Approximate values from a learned model for materials that may not exist (not first-principles results):

Task: estimate the ML model of a learned potential result for amorphous Si43S57.
Answer: density 1.79 g cm⁻³

Task: estimate the ML model of a learned potential result for amorphous Ga$_{0.16}$Sb$_{0.17}$Te$_{0.19}$Se$_{0.48}$.
Answer: density 5.14 g cm⁻³

Q: What does an ML model of a learned potential give for amorphous SiAlO$_{x}$N$_{y}$ (Si:Al = 66:34, O:N = 88:12)?
A: The density is 2.50 g cm⁻³.

Q: What does an ML model of a learned potential give for amorphous GeLaYO$_{x}$N$_{y}$ (Ge:La:Y = 67:28:5, O:N = 64:36)?
A: The density is 4.92 g cm⁻³.